Machine-learning estimates, not calculations

With ML-predicted HSE06, we obtain for an interstitial vanadium atom next to substitutional Ca on the La site in hexagonal lanthana (P-3m1) (remark: shallow levels aren't counted) a donor ionization energy (0/+) of 1.8 eV.